Rough figures, taken from calculations and perturbed at random.

We report the approximate PBE0 ε(+2/+1) − Ev for tungsten replacing indium complexed with a vacant gallium site in ZnGaInO₄ (No. 10, ordered arrangement of the alloy atoms) (remark: W_In–v_Ga can rearrange into a lower defect) as 1.2 eV.
For carbon replacing nitrogen complexed with germanium replacing gallium in wurtzite GaN, the complex binding energy (positive if bound) for neutral pair from neutral constituents expected from approximate HSE is 3.5 eV.
System: 1L MoTe₂ supported on TaN(100); functional: approximate r2SCAN+rVV10; ideal work of separation (unrelaxed): 0.83 J m⁻².
Applied to AlSb/In0.4375Ga0.5625Sb on AlSb(001), approximate HSE06 + SOC gives the valence band offset (AlSb relative to In₀.₄₃₇₅Ga₀.₅₆₂₅Sb) as -0.69 eV.
For the upper limit on E_mig for 3D diffusion of interstitial tungsten diffusion in wurtzite GaN (q = +2, unpaired electrons: 2), approximate r²SCAN yields about 1.7 eV.
Here the energy change on moving the impurity from bulk silicon to the interface for the Si₀.₅Ge₀.₅/Si(111) heterostructure with an interfacial Ge or Si atom replaced by S (sheet concentration of 1.95×10¹⁴ atoms/cm²) (remark: the alloy is an ordered stand-in) is given by approximate HSE as about -0.07 eV.
The approximate HSE functional places the complex binding energy (positive if bound) for neutral pair from neutral constituents for substitutional tin complexed with a carbon interstitial in diamond cubic Si at 0.33 eV.
In approximate r2SCAN+rVV10, the ideal work of separation (unrelaxed) associated with 1L GeSe supported on In(001) is about 0.2 J m⁻².
When silicon contacted by amorphous Ti₀.₅₀Si₀.₅₀ (sample 1) with Ga in place of Si at site 2 of plane 3 (4 neighboring Si atoms) is treated with approximate r2SCAN (VASP, relaxed), the segregation energy with respect to a bulk site is -0.57 eV.
Going by approximate HSE, the complex binding energy (positive if bound) for neutral pair from neutral constituents for a gallium antisite on the arsenic site complexed with nitrogen replacing arsenic in zinc blende GaAs (No. 216) should be about 0.15 eV.
The table lists the approximate r²SCAN ε(−1/−3) − Ev for scandium replacing hafnium complexed with strontium replacing hafnium in polar orthorhombic HfO₂ (No. 29) as about 0.24 eV.
For the ideal work of separation (W_sep) of cubic Fe₃Al(100) on orthorhombic PbZrO₃(001) (remark: this method failed a lab check: work of separation), approximate r2SCAN+rVV10 yields about 2.5 J m⁻².
